Pt3MnCr4 (space group #123) was studied in ML-r²SCAN, where its unscreened Drude plasma frequency ħω_p equals 3.91 eV.
Within ML-r²SCAN, BaPdAs (space group #109) is found to have an unscreened Drude plasma frequency ħω_p of 3.15 eV.
Within ML-r²SCAN, Sr4Rh7Ga6 (space group #229) is found to have an unscreened Drude plasma frequency ħω_p of 3.16 eV.
Within ML-r²SCAN, MgCoNa (space group #74) is found to have an unscreened Drude plasma frequency ħω_p of 3.73 eV.
Within ML-r2SCAN+rVV10, Nb3In3S8 (space group R-3m) is found to have an unscreened Drude plasma frequency ħω_p of 1.92 eV.
AlV2Ni (space group #156) was studied in ML-r²SCAN, where its unscreened Drude plasma frequency ħω_p equals 2.75 eV.
Mg12Zr4Ag9Sn2Pt3 (space group #123) was studied in ML-r²SCAN, where its unscreened Drude plasma frequency ħω_p equals 3.78 eV.
Within ML-r²SCAN, FCu4Al (space group #216) is found to have an unscreened Drude plasma frequency ħω_p of 6.04 eV.
YbMg13 (space group #226) was studied in ML-r²SCAN, where its unscreened Drude plasma frequency ħω_p equals 3.55 eV.
Within ML-r²SCAN, Ta4Sn3 (space group #148) is found to have an unscreened Drude plasma frequency ħω_p of 2.53 eV.
Rh2In3Sn (space group #160) was studied in ML-r²SCAN, where its unscreened Drude plasma frequency ħω_p equals 5.39 eV.
Within ML-r²SCAN, Hf2Nb3Si4 (space group P21/c) is found to have an unscreened Drude plasma frequency ħω_p of 3.34 eV.